Machine-learning estimates, not calculations

- wurtzite GaN (P63mc), Ge_Ga-Mn_Ga complex: ML-estimated HSE06 binding energy for E_F pinned at the valence band's top -0.79 eV
- w-AlN, Be on Al's site next to interstitial Cr: ML-HSE06 charge-conserving binding energy for Be_Al(-1) + Cr_i(0) → Be_Al–Cr_i(-1) 0.69 eV